At the ML-r²SCAN+rVV10 level, Al2Be3SrSe7(011) surface [Cccm] shows an ionization potential (IP) of 6.12 eV.